Surrogate-model predictions

{"compound": "wurtzite GaN", "space_group": "P63mc", "system": "Y on the Ga sublattice directly beside a single C interstitial", "method": "ML-predicted HSE06", "remark": "shallow levels aren't counted", "E(+1/0) − E_VBM [eV]": 1.85}
{"compound": "wurtzite BeO", "system": "Sc_Be-Ti_Be pair", "method": "ML-predicted HSE06", "remark": "shallow levels aren't counted", "transition level above valence band (0/-1) [eV]": 7.45}
{"compound": "diamond cubic Si", "space_group": "Fd-3m", "system": "nearest-neighbor pair of a sodium atom at an interstitial site and interstitial nitrogen", "method": "ML-estimated HSE06", "remark": "shallow levels aren't counted", "+1/0 charge-state transition energy above the VBM [eV]": 0.26}
{"compound": "α-quartz SiO2", "system": "vacancy of Si next to interstitial Fe", "method": "ML-estimated HSE06", "defect-pair binding energy for v_Si(-3) + Fe_i(0) → v_Si–Fe_i(-3) [eV]": 3.94}
{"compound": "Y3Al5O12", "system": "As on O moving with a neighbouring V_O in charge state +1, garnet", "method": "ML-estimated r2SCAN", "long-range migration barrier [eV]": 2.21}
{"compound": "zinc-blende ZnTe", "system": "Hf_Zn-P_Te complex", "method": "ML-HSE06", "neutral binding energy [eV]": 2.02}
{"compound": "SiC", "system": "Re in interstitial configuration in the +1 charge state, 3C", "method": "ML-estimated r2SCAN", "long-range migration barrier [eV]": 2.48}
{"compound": "tetragonal SrTiO3", "space_group": "I4/mcm", "system": "Co_i defect with a single Ti vacancy as its nearest neighbour", "method": "estimated HSE06", "remark": "shallow levels aren't counted", "distance of the -2/-3 level below the conduction band [eV]": 0.67}
{"compound": "rutile titanium dioxide", "system": "aluminum replacing titanium paired with the vanadium interstitial", "method": "estimated HSE06", "E_bind (isolated defects minus complex) for neutral pair from neutral constituents [eV]": 3.01}
{"compound": "m-HfO2", "system": "nearest-neighbour configuration of an interstitial Li atom and Cu at an interstitial site", "method": "ML-HSE06", "remark": "shallow levels aren't counted", "+3/+2 level, VBM-referenced [eV]": 2.11}
{"compound": "monoclinic ZrO2", "system": "Cr in interstitial configuration in charge state +6", "method": "ML-predicted r2SCAN", "rate-limiting migration barrier [eV]": 2.12}
{"compound": "beta-Ga2O3", "system": "substitutional Al on the Ga site directly beside the N interstitial", "method": "estimated HSE06", "remark": "shallow levels aren't counted", "E(+1/0) − E_VBM [eV]": 2.37}